Estimated by a model fitted to DFT

ML-r2SCAN+rVV10 predicts that a tetragonal dititanium nitride (110)/tetragonal lutetium orthovanadate (100) junction (remark: this method failed a lab check: work of separation) has a work of separation of 2.9 J/m².
ML-r2SCAN+rVV10 predicts that a tantalum nitride (11$\bar{2}$0) (P$\bar{6}$2m)/rhombohedral potassium lanthanum sulfide (10$\bar{1}$4) junction (remark: this method failed a lab check: work of separation) has a work of separation of 0.7 J/m².
ML-r2SCAN+rVV10 predicts that a L12 VIr$_3$ (100)/trigonal Ni$_2$In$_3$ (0001) junction has a work of separation of 3.4 J/m².
ML-r2SCAN+rVV10 predicts that copper (111) in contact with Si-terminated titanium silicon carbide (0001) (remark: this method has passed no lab check, and failed one on pairs that react) has a work of separation of 3.4 J/m².
ML-r2SCAN+rVV10 predicts that Im-3m Na(110) on I4/mcm CoSn2(101) has a work of separation of 1 J/m².
ML-r2SCAN+rVV10 gives P4/mmm CoPt(100) on P-3m1 TiTe2(0001) a work of separation of 1.5 J/m².
ML-r2SCAN+rVV10 predicts that tungsten (110) in contact with yttrium monosilicide (010) (remark: this method has passed no lab check, and failed one on pairs that react) has a work of separation of 2.7 J/m².
ML-r2SCAN+rVV10 gives a L12 ScRh$_3$ (100)/fcc palladium (110) junction a work of separation of 4.1 J/m².
ML-r2SCAN+rVV10 predicts that a PbFCl-type lanthanum fluorosulfide (101)/α-NdB$_3$O$_6$ (10$\bar{1}$) junction has a work of separation of 0.7 J/m².
ML-r2SCAN+rVV10 predicts that a hexagonal Y$_5$Ge$_3$ (0001)/β-PbF$_2$ (111) junction (remark: this method failed a lab check: work of separation) has a work of separation of 2.2 J/m².
ML-r2SCAN+rVV10 gives a tetragonal tantalum phosphide (103)/hexagonal rhenium (10$\bar{1}$1) junction a work of separation of 4.4 J/m².
ML-r2SCAN+rVV10 gives a cubic bismuth orthosilicate (110)/ferroelectric orthorhombic hafnium oxide (110) junction a work of separation of 1.8 J/m².
ML-r2SCAN+rVV10 predicts that a fcc copper (100)/tetragonal Zr$_3$Te (100) junction has a work of separation of 2.6 J/m².
ML-r2SCAN+rVV10 predicts that Pnma SnS(100) on P-3m1 La2O3(01-11) has a work of separation of 0.6 J/m².
ML-r2SCAN+rVV10 gives a cubic hafnium dodecaboride (111)/cubic YIr$_2$ (111) junction a work of separation of 5.6 J/m².
ML-r2SCAN+rVV10 gives a fluorite-type nickel disilicide (110)/rhombohedral AgScO$_2$ (11$\bar{2}$0) junction (remark: this method failed a lab check: work of separation) a work of separation of 1.1 J/m².
ML-r2SCAN+rVV10 predicts that a cubic lanthanum (100)/pyrochlore bismuth ruthenate (100) junction has a work of separation of 5.9 J/m².
ML-r2SCAN+rVV10 gives an orthorhombic YGe$_3$ (010)/hexagonal SrPd$_5$ (0001) junction a work of separation of 3.8 J/m².
ML-r2SCAN+rVV10 gives P63/mmc Pm(0001) on I-4 Zr3Te(101) a work of separation of 2.2 J/m².
ML-r2SCAN+rVV10 gives a rock-salt sodium iodide (100)/orthorhombic platinum dioxide (110) junction a work of separation of 0.8 J/m².
ML-r2SCAN+rVV10 predicts that P-3m1 SiTe2(0001) on R-3m NaInS2(10-11) (remark: this method failed a lab check: work of separation) has a work of separation of 0.2 J/m².
ML-r2SCAN+rVV10 gives Cmcm TaB(010) on I-42d CuInSe2(110) (remark: this method failed a lab check: work of separation) a work of separation of 2.8 J/m².
ML-r2SCAN+rVV10 predicts that a hexagonal Zr$_5$Ge$_3$ (10$\bar{1}$0)/trigonal Cs$_2$PtC$_2$ (10$\bar{1}$0) junction (remark: this method failed a lab check: work of separation) has a work of separation of 0.7 J/m².
ML-r2SCAN+rVV10 gives vanadium (110) in contact with Ta-terminated Ta$_2$AlC (0001) (remark: this method has passed no lab check, and failed one on pairs that react) a work of separation of 5.2 J/m².